Estimated by a model fitted to DFT

ML-predicted r²SCAN+rVV10 predicts that I4/mcm Zr2Si(001) on Im-3m Na(100) has a work of separation of 1.11 J/m².

ML-predicted r²SCAN+rVV10 gives Cmcm AgCuS(010) on I4/mmm SnF4(001) a work of separation of 0.41 J/m².

ML-predicted r²SCAN+rVV10 predicts that Al(001) on TiSi(110) (FeB type) (remark: this method has passed no lab check, and failed one on pairs that react) has a work of separation of 2.21 J/m².

ML-predicted r²SCAN+rVV10 gives the C2/m Pt3Si(110)/P4/mbm Nb3B2(100) interface a work of separation of 4.41 J/m².

ML-predicted r²SCAN+rVV10 gives the R-3m Sr2NBr(0001)/P41212 TeO2(110) interface a work of separation of 0.65 J/m².

ML-predicted r²SCAN+rVV10 gives the Pm-3m TiRu(110)/R-3 CaPdF6(01-12) interface (remark: this method failed a lab check: work of separation) a work of separation of 4.43 J/m².

ML-predicted r²SCAN+rVV10 gives the I41/amd YSi2(101)/P-62m CaP(10-10) interface (remark: this method failed a lab check: work of separation) a work of separation of 1.75 J/m².

ML-predicted r²SCAN+rVV10 predicts that the I41md NbAs(001)/Pm-3m YMg(100) interface has a work of separation of 3.18 J/m².

ML-predicted r²SCAN+rVV10 gives the Fm-3m Ni(111)/I4/mcm CuAl2(110) interface a work of separation of 4.17 J/m².

ML-predicted r²SCAN+rVV10 gives the C2/c Bi2Ti4O11(100)/P4/nmm SnO(001) interface a work of separation of 0.22 J/m².

ML-predicted r²SCAN+rVV10 gives the Pnnm NiSb2(101)/F-43m CuI(110) interface (remark: this method failed a lab check: work of separation) a work of separation of 0.6 J/m².

ML-predicted r²SCAN+rVV10 predicts that the Fd-3m YRh2(100)/P63/mmc Zr(0001) interface has a work of separation of 4.09 J/m².

ML-predicted r²SCAN+rVV10 predicts that the F-43m SiC(110)/P4/nmm AgLaOS(001) interface has a work of separation of 1.65 J/m².

ML-predicted r²SCAN+rVV10 gives Pnma YF3(101) on I4/m Ga2Te5(100) a work of separation of 0.37 J/m².

ML-predicted r²SCAN+rVV10 predicts that the P63/mmc WB2(0001)/Pm-3n Cr3Si(110) interface has a work of separation of 5.76 J/m².

ML-predicted r²SCAN+rVV10 gives the Fm-3m LaTe(100)/R-3m Ba2PCl(10-14) interface (remark: this method failed a lab check: work of separation) a work of separation of 1.02 J/m².

ML-predicted r²SCAN+rVV10 predicts that P63/mmc TiSe(10-10) on P-4m2 AlGaAs2(100) [zincblende (110)] (remark: this method failed a lab check: work of separation) has a work of separation of 0.54 J/m².

ML-predicted r²SCAN+rVV10 gives the Fm-3m BaS(100)/Pnma YF3(010) interface a work of separation of 0.38 J/m².

ML-predicted r²SCAN+rVV10 gives the C2/m TaAs2(20-1)/Fm-3m PtSn2(111) interface a work of separation of 1.23 J/m².

ML-predicted r²SCAN+rVV10 gives the C2/c Nb2O5(100)/P-3m1 Ba5Ta4O15(0001) interface a work of separation of 0.59 J/m².

ML-predicted r²SCAN+rVV10 predicts that the R32 Ni3Se2(10-11)/P63/mmc MoTe2(0001) interface (remark: this method failed a lab check: work of separation) has a work of separation of 0.45 J/m².

ML-predicted r²SCAN+rVV10 gives the I4/mcm V5Si3(110)/Fm-3m Al(111) interface a work of separation of 3.28 J/m².

ML-predicted r²SCAN+rVV10 gives R3m NiS(10-11) on P212121 BaGeO3(001) (remark: this method failed a lab check: work of separation) a work of separation of 0.84 J/m².

ML-predicted r²SCAN+rVV10 predicts that Zn(0001) on Cu2O(111) (cuprite type) (remark: this method failed a lab check: a work of adhesion's change between two substrates) has a work of separation of 1.3 J/m².

ML-predicted r²SCAN+rVV10 predicts that the Pnnm PtO2(010)/P42/mnm MgF2(110) interface has a work of separation of 0.38 J/m².

ML-predicted r²SCAN+rVV10 predicts that Pm-3m BaMoO3(111) on Pm-3m NbO(100) has a work of separation of 2.69 J/m².

ML-predicted r²SCAN+rVV10 predicts that In(101) on SiC(110) (zinc blende structure) (remark: this method failed its lab check) has a work of separation of 1.93 J/m².

ML-predicted r²SCAN+rVV10 predicts that Fm-3m Pd(111) on Immm Sr2PdO3(001) (remark: this method failed a lab check: work of separation) has a work of separation of 1.02 J/m².

ML-predicted r²SCAN+rVV10 predicts that the R-3m MoB2(10-11)/I41/amd Sn(110) interface has a work of separation of 2.67 J/m².

ML-predicted r²SCAN+rVV10 gives the P42/mnm RuO2(100)/C2/m Zn2V2O7(111) interface (remark: this method failed a lab check: work of separation) a work of separation of 1.53 J/m².

ML-predicted r²SCAN+rVV10 predicts that the Pm-3m ZrRh3(110)/Fd-3m YPt2(110) interface has a work of separation of 4.37 J/m².

ML-predicted r²SCAN+rVV10 gives the Ama2 Sr2SnS4(010)/Cmcm NaAlF4(010) interface a work of separation of 0.37 J/m².